Surrogate-model predictions

## zinc-blende SiGe (F-43m), vacancy of Ge next to interstitial Ni, an ordered alloy
surrogate HSE06 results
remark: shallow levels aren't counted
ε(1−/2−) − E_v: 0.68 eV

## β-gallium oxide (C2/m, monoclinic), B_Ga–S_O pair
ML-estimated HSE06 results
remark: shallow levels aren't counted
ε(2+/0) − E_v: 1.75 eV

## sphalerite-type cadmium telluride, As_Te–Sn_Cd pair
estimated HSE06 results
remark: shallow levels aren't counted
ε(1+/1−) − E_v: 1.23 eV

## sinoite (disilicon dinitride oxide), v_Si–H_i pair
surrogate HSE06 results
remark: shallow levels aren't counted
ε(0/1−) − E_v: 1.91 eV

## rutile titanium dioxide (P4_2/mnm, tetragonal), Nb_Ti–Fe_i pair
ML-HSE06 results
remark: shallow levels aren't counted
ε(3+/2+) − E_v: 1.94 eV

## wurtzite GaN (P63mc), Be on Ga's site next to La on Ga's site
surrogate HSE06 results
remark: shallow levels aren't counted
ε(0/1−) − E_v: 0.91 eV

## monoclinic hafnium oxide (P2_1/c, monoclinic), Zr_Hf–Na_i pair
ML-HSE06 results
remark: shallow levels aren't counted
ε(0/1−) − E_v: 5.45 eV

## alpha-quartz SiO2 (P3221), Ge on Si's site next to interstitial Fe
ML-predicted HSE06 results
remark: shallow levels aren't counted
ε(2+/1+) − E_v: 1.38 eV

## 3C-SiC (F-43m), Zn on Si's site next to interstitial H
surrogate HSE06 results
remark: shallow levels aren't counted
ε(0/1−) − E_v: 0.46 eV

## 2H-MoS2 (P63/mmc), C on S's site next to La on Mo's site
ML-predicted HSE06 results
remark: shallow levels aren't counted
ε(0/1−) − E_v: 0.61 eV

## zinc-blende InP (F-43m), O on P's site next to interstitial Be
ML-predicted HSE06 results
remark: shallow levels aren't counted
ε(2+/1+) − E_v: 0.55 eV

## beta-silicon nitride, Ge_Si–Fe_i pair
estimated HSE06 results
remark: shallow levels aren't counted
ε(0/1−) − E_v: 4.27 eV

## InGaZnO4 (IGZO) (P2/m, monoclinic), Be_Ga–v_Zn pair, ordered alloy
estimated HSE06 results
remark: shallow levels aren't counted
ε(2−/3−) − E_v: 1.81 eV

## HfSiO4 (hafnium silicate) (I4_1/amd, tetragonal), B_Si–Zn_Si pair
estimated HSE06 results
remark: shallow levels aren't counted
ε(1−/2−) − E_v: 1.96 eV

## hexagonal lanthanum oxide (P-3m1, trigonal), Hf_La–Hf_La pair
surrogate HSE06 results
remark: shallow levels aren't counted
ε(0/1−) − E_v: 4.96 eV

## α-alumina (R-3c, rhombohedral), C_O–P_Al pair
estimated HSE06 results
remark: shallow levels aren't counted
ε(6+/5+) − E_v: 0.86 eV